These calculated values have been blurred a little, so none is exact

Crystal; Space group; System; Theory; Remark; Result
HfZrO4; Pc; Ti replacing a Hf atom beside Al substituting for Zr, an ordered alloy; approximate HSE06; the host may rearrange around Al_Zr–Ti_Hf(+1); energy of the +1/0 transition below the conduction band bottom 5.32 eV
zinc-blende GaSb; -; Be on Ga's site next to Te on Sb's site; approximate HSE06; -; binding energy (positive if they attract) (between neutral defects) 1.47 eV
wurtzite GaN; -; Cd_Ga-F_i pair; approximate HSE06; Cd_Ga–F_i can rearrange into a lower defect; transition level for -1/-2 relative to the VBM 0.75 eV
zinc-blende CdTe; -; In_Cd-H_i pair; approximate HSE06; -; binding energy of the complex formed via In_Cd(+1) + H_i(-1) → In_Cd–H_i(0) 0.99 eV
CaF2; Fm-3m; one F atom in an interstitial position adjacent to substitutional La on the Ca site; approximate HSE06; the host may rearrange around La_Ca–F_i(-1); binding energy of the complex formed via La_Ca(0) + F_i(-1) → La_Ca–F_i(-1) 0.56 eV
BN; P63/mmc; interstitial As, q = +1, hexagonal, unpaired electrons: 2; approximate r2SCAN; -; hopping barrier for long-range diffusion (within the (0 0 1) plane) 0.07 eV
diamond cubic Si; Fd-3m; nearest-neighbour pair of Ga on the Si sublattice and C on the Si sublattice; approximate HSE06; -; pair binding energy for a Fermi level at the conduction band's bottom 0.6 eV
wurtzite AlN; -; Be_Al-Be_Al complex; approximate HSE06; -; binding energy for Be_Al(-1) + Be_Al(-1) → Be_Al–Be_Al(-2) -0.06 eV
beta-Si3N4; P63/m; Ge_Si-Ti_Si pair; approximate HSE06; -; binding energy (positive if they attract) (Fermi level at mid-gap) -0.12 eV
hafnon, HfSiO4; -; B on Si's site next to Ti on Hf's site; approximate HSE06; -; binding energy (positive if they attract) (B_Si(-1) + Ti_Hf(-2) → B_Si–Ti_Hf(-3)) -0.34 eV
beta-Ga2O3; C2/m; complex of a N_O substitution and sulfur at an oxygen site; approximate HSE06; -; +1/-1 level, VBM-referenced 3.33 eV
bixbyite In2O3; -; Zr_In with a neighbouring V_In carrying total charge -2; approximate HSE06; -; activation energy for migration (in all three dimensions) 3.21 eV